# Learned estimates of DFT results for known or invented materials

Calculations on VSc7Bi8O24 (space group P-1, #2) with ML-HSE06 yield an estimated bandgap energy of 2.88 eV.

With ML-HSE06, we obtain for Cu6Np3Ac4Ba8Te8N15 (space group C2/m, #12) an estimated bandgap energy of 0.38 eV.

Calculations on MoCdN2 (space group Pmm2, #25) with ML-HSE06 yield an estimated bandgap energy of 0.00 eV.

Calculations on Na2MgSiSe4 (space group I-42m) with ML-GW (G0W0 from r2SCAN) yield an estimated bandgap energy of 4.02 eV.

With ML-HSE06, we obtain for C5H6OS2 (space group P21/c, #14) an estimated bandgap energy of 3.72 eV.

With ML-HSE06, we obtain for InZnNaSe3 (space group Cm, #8) an estimated bandgap energy of 1.93 eV.

With ML-HSE06, we obtain for LiLa3Te2 (space group Pn-3m, #224) an estimated bandgap energy of 0.00 eV.

Calculations on Ti15AuSr16O48 (space group I4mm, #107) with ML-HSE06 yield an estimated bandgap energy of 1.43 eV.

With ML-HSE06, we obtain for Nb3IrS8 (space group C2/m, #12) an estimated bandgap energy of 0.00 eV.

With ML-HSE06, we obtain for SnRb2SO5 (space group C2/c, #15) an estimated bandgap energy of 4.57 eV.

With ML-HSE06, we obtain for ThPb3Na2S6 (space group C2/m, #12) an estimated bandgap energy of 2.59 eV.

With ML-HSE06, we obtain for Zn2OCN2 (space group R-3m, #166) an estimated bandgap energy of 3.54 eV.

Calculations on Pb9V2O17 (space group I-4m2, #119) with ML-GW (G0W0 from r2SCAN) yield an estimated bandgap energy of 2.42 eV.

Calculations on Ac2Ag3H4IrF8 (space group P21/c, #14) with ML-HSE06 yield an estimated bandgap energy of 2.97 eV.

Calculations on Sr3SiO5 (space group I4/mcm, #140) with ML-HSE06 yield an estimated bandgap energy of 5.46 eV.

Calculations on NaSn3MgSbO6 (space group P312) with ML-HSE06 yield an estimated bandgap energy of 1.71 eV.

With ML-HSE06, we obtain for C13H10O4Se2 (space group P21/m, #11) an estimated bandgap energy of 2.92 eV.

Calculations on Rb2SeI4 (space group I4/mmm, #139) with ML-HSE06 yield an estimated bandgap energy of 2.30 eV.

Calculations on NH4CsMg2F6 (space group Pmn21, #31) with ML-HSE06 yield an estimated bandgap energy of 8.38 eV.

Calculations on AgCsSe (space group P4/nmm, #129) with ML-HSE06+D3 yield an estimated bandgap energy of 1.61 eV.

Calculations on Ga2LaScO6 (space group R3, #146) with ML-HSE06 yield an estimated bandgap energy of 5.63 eV.

With ML-HSE06, we obtain for Cr(CF3SO3)2·6H2O (space group P-1) an estimated bandgap energy of 4.15 eV.

Calculations on Nb2Sr2MgO8 (space group R-3m, #166) with ML-G0W0 with spin-orbit coupling yield an estimated bandgap energy of 6.78 eV.

Calculations on Mn6Cs3SiN7 (space group Cmcm, #63) with ML-HSE06 yield an estimated bandgap energy of 0.55 eV.

Calculations on CoCa6N5 (space group P63/mcm, #193) with ML-HSE06 yield an estimated bandgap energy of 1.98 eV.

With ML-HSE06, we obtain for CuAgF5 (space group C2/c, #15) an estimated bandgap energy of 1.75 eV.

Calculations on PrTe2O6N (space group P21) with ML-HSE06 (remark: 4f levels left out) yield an estimated bandgap energy of 4.21 eV.

Calculations on Fe5Ta3O15 (space group C2/c) with ML-HSE06 yield an estimated bandgap energy of 3.30 eV.

With ML-HSE06, we obtain for BaTeO3 (space group P21/c, #14) an estimated bandgap energy of 4.88 eV.

Calculations on Hf2SiO6 (space group C2/c, #15) with ML-HSE06 yield an estimated bandgap energy of 6.51 eV.

Calculations on V2Sc2Ge4O13 (space group Pm, #6) with ML-HSE06 yield an estimated bandgap energy of 1.84 eV.

Calculations on TaScSbO6 (space group P42nm, #102) with ML-HSE06 yield an estimated bandgap energy of 0.72 eV.